# Output of a DFT surrogate

BaGdAgSe₂S in Cmcm (temp. 300 K) was studied in ML-r2SCAN+rVV10, where its κ_L at 100 nm grain size equals 1.7 W/(m·K).